Properties predicted by machine learning for real and hypothetical materials (not simulated directly):

largely disordered Tc3Pb/HfO2, with 4.5 interfacial O atoms per nm² by ML-r2SCAN (remark: a learned potential made the glass; this method failed a lab check) -> effective gate work function φm,eff 4.9 eV
crystalline Ge/HfO2, with 2 interfacial O atoms per nm² by ML-r2SCAN (remark: a learned potential made the glass; this method failed a lab check) -> effective gate work function φm,eff 4.4 eV
crystalline Pb3MoN4/HfO2 by ML-r2SCAN (remark: a learned potential made the glass; this method failed a lab check) -> effective gate work function φm,eff 4.1 eV
IrTc on amorphous HfO2 with 2 O/nm² between them by ML-r2SCAN (remark: a learned potential made the glass; this method failed a lab check) -> effective gate work function φm,eff 4.6 eV
Ti3Ca/ZrO2 by ML-r2SCAN (remark: a learned potential made the glass; this method failed a lab check) -> effective gate work function φm,eff 3.5 eV
Co3Ir on amorphous HfSiO4 with 2 O/nm² between them by ML-r2SCAN (remark: a learned potential made the glass; this method failed a lab check) -> effective gate work function φm,eff 5.0 eV
Ti3Cd/ZrO2, with 2 interfacial O atoms per nm² by ML-r2SCAN (remark: a learned potential made the glass; this method failed a lab check) -> effective gate work function φm,eff 3.6 eV
Zr3Ru/Al2O3 by ML-r2SCAN (remark: a learned potential made the glass; this method failed a lab check) -> effective gate work function φm,eff 3.7 eV
largely disordered Re3Ca on amorphous SiO2 by ML-r2SCAN (remark: a learned potential made the glass; this method failed a lab check) -> effective gate work function φm,eff 3.2 eV
crystalline NbWC2/HfSiO4, with 4.5 interfacial O atoms per nm² by ML-r2SCAN (remark: a learned potential made the glass; this method failed a lab check) -> effective gate work function φm,eff 4.4 eV
VTi on amorphous Al2O3 by ML-r2SCAN (remark: a learned potential made the glass; this method failed a lab check) -> effective gate work function φm,eff 3.7 eV
largely disordered ScCr on amorphous ZrO2 by ML-r2SCAN (remark: a learned potential made the glass; this method failed a lab check) -> effective gate work function φm,eff 3.5 eV
Mg3Cd on amorphous HfO2 by ML-r2SCAN (remark: a learned potential made the glass; this method failed a lab check) -> effective gate work function φm,eff 3.3 eV
crystalline W3Ta/ZrO2 by ML-r2SCAN (remark: a learned potential made the glass; this method failed a lab check) -> effective gate work function φm,eff 3.9 eV
BaGa on amorphous Al2O3 by ML-r2SCAN (remark: a learned potential made the glass; this method failed a lab check) -> effective gate work function φm,eff 3.2 eV
Ti3Pd/HfO2 by ML-r2SCAN (remark: a learned potential made the glass; this method failed a lab check) -> effective gate work function φm,eff 3.6 eV